Estimates, from a fitted model

compound | ML-estimated optical dielectric constant
Pb₁.₈₃Mg₀.₄Nb₁.₆O₆.₃₉: 5.7
BaPr2Cd8Sb2P6: 13
Na₃Tb₄GdBr₁₈: 3.4
ZnBiAsO: 13
NaAlS2: 3.8
Ta₅O₆: 16
La₀.₆₄In₀.₁₃Rh₀.₂₃N₀.₉₇C₀.₀₃: 10
In₂(CN₂)₃: 3.8
TlTaS₄: 7.2
BCoSe3: 10
Li₂Cd₉Te₇Se₃: 6.4
Sr3Bi2Cl2O5: 3.9
NaNiI2Br: 4.2
GaO₃Rh: 6.6
Na₈H₆C₅N₅: 2.5
Zn₀.₁₁Hg₀.₈₉Te: 13
Ni₃PbC₃S₁₀: 7.5
KNbGeO₅: 3.6
BaMg₂AlN₃: 5.0
Ba₀.₉₅Ca₀.₀₅O: 3.8
Al₂PtS₄: 6.4
CaZr₄Cu₃O₁₂: 5.1
Hf₃In₂Br₃N₅: 5.4
Cd3N2 (Ia-3): 10